Neural-network predictions for known or invented materials (not calculations).

ML-r²SCAN run on hexagonal SmCuPb intermetallic [P6_3/mmc, No. 194] finished: formation energy = -0.47 eV/atom
ML-r²SCAN+rVV10 run on monolayer antimonene on CoSi2(111) finished: unrelaxed interfacial cleavage energy = 0.79 J/m^2
ML-r²SCAN+rVV10 run on P4/nmm AgLaOS(001) on Fd-3m Si(100), fit 4 (remark: this method failed a lab check) finished: work of interfacial separation = 1.87 J/m^2
ML-r²SCANh run on orthorhombic CdGaAsS [Pca2_1, No. 29] (remark: without LO-TO splitting) finished: top zone-centre optical mode = 319 cm-1
ML-r²SCAN+rVV10 run on amorphous La70N30 oxide (remark: a learned potential made the glass) finished: Young's modulus E = 70 GPa
ML-r²SCAN run on hexagonal Sm3TaO4Br6 [P6_3/m, No. 176] finished: formation energy = -2.76 eV/atom
ML-HSE run on triclinic calcium silver fluoride (CaAgF6) [P-1, No. 2] finished: predicted VBM–CBM gap = 2.07 eV
ML-r²SCAN+rVV10 run on a-K0.63In0.28Zr0.09O0.92 (remark: a learned potential made the glass) finished: Young's modulus E = 39.8 GPa
ML-r²SCAN+rVV10 with HSE06 band edges run on Tl (0001)/SrMoO4 (112) interface finished: n-type barrier height = 0.81 eV
ML-r²SCAN+rVV10 with HSE06 band edges run on Fd-3m MgSc2S4(110) on Pbam PbZrO3(100), fit 3 finished: VBM of MgSc2S4 relative to PbZrO3 = -0.39 eV
ML-r²SCAN+rVV10 run on orthorhombic cesium gadolinium zinc telluride (CsGdZnTe3) [Cmcm, No. 63] (remark: without LO-TO splitting) finished: top zone-centre optical mode = 185 cm-1
ML-r²SCAN+rVV10 run on monoclinic MgAl2GeP4 [Pc, No. 7], (100)-oriented surface finished: ionization energy = 5.61 eV
ML-HSE run on monoclinic Rb2SrAs2O6 [C2/m, No. 12], strontium-on-rubidium antisite defect (remark: further charges may be stable) finished: donor level (+/0) above Ev = 3.97 eV
ML-HSE run on orthorhombic La7GdCu7BO17 [Fmm2, No. 42] finished: formation energy = -2.50 eV/atom
ML-r²SCAN on a learned potential's paths run on Sb5N6 [P63/mcm], N migration by the vacancy mechanism, path: the easiest finished: barrier height for migration = 1.64 eV
ML-r²SCAN+rVV10 with HSE06 band edges run on W (110)/AlF3 (10−10) interface finished: n-type barrier height = 3.36 eV